formula & space group & case & theory & remark & result \\
\hline
4H-SiC(0001)/ErGa3 interface & - & - & ML-r²SCAN & - & interfacial energy 1.44 J/m² \\
Li4Mn3TaS8 & No. 166 & - & ML-r²SCAN & - & incompressibility 58 GPa \\
CaGe2S2 & No. 164 & - & ML-r²SCAN & - & predicted band gap 0.03 eV \\
orthorhombic BaI2(100)/tetragonal AgInS2(101) heterostructure & - & - & ML-r2SCAN+rVV10 with HSE06 band edges & - & valence-band offset (BaI2 minus AgInS2) -0.77 eV \\
MnTiVSe4 & Cm & (010) surface & ML-r²SCAN & - & ionization potential (IP) 5.13 eV \\
Rb3LiCr2O8 & P-3m1 & - & ML-r²SCAN & - & clamped-ion permittivity ε∞ computed with the r2SCAN functional 2.84 \\
MoCu–SiO2 interface & - & - & ML-r²SCAN & a learned potential made the glass & unrelaxed work of separation 0.73 J/m² \\
ordered Mg0.5Cd0.5Te & No. 33 & - & ML-evGW0 & - & predicted band gap 3.12 eV \\